| Compound | Symmetry | System | Functional | Result |
|---|---|---|---|---|
| hexagonal Fe₈MnMo₂Pt | P-6m2, no. 187 | - | ML-DFT-r2SCAN | plasma energy ħω_p (r2SCAN) 3.0 eV |
| rhombohedral AuFO₂Sr₂ | R-3m, no. 166 | - | ML-DFT-r2SCAN | hole effective mass 11 m₀ |
| a-Ge–Si–Te–Se (20 at.% Ge, 8 at.% Si, 60 at.% Te and 12 at.% Se) | - | - | an ML model of a learned potential | ρ 4.9 g/cm3 |
| a-Si–As–Se (14 at.% Si, 43 at.% As and 43 at.% Se) | - | - | an ML model of a learned potential | ρ 3.8 g/cm3 |
| Sr2Cu3Ge | Fmmm | - | ML-DFT-PBEsol | electrical resistivity at 300 K 28 μΩ·cm |
| orthorhombic beryllium dihydride | Pnma, no. 62 | - | ML-DFT-r2SCAN | shear modulus μ 21 GPa |
| monoclinic Bi₂Ca₃O₁₂RaSb₂ | Cc, no. 9 | - | ML-DFT-r2SCAN | effective mass of electrons 0.9 m₀ |
| monoclinic Ba₃KO₁₆SbSn₅ | P2₁/m, no. 11 | (10-1) face | ML-r2SCAN+rVV10 | E_vac − E_VBM 5.2 eV |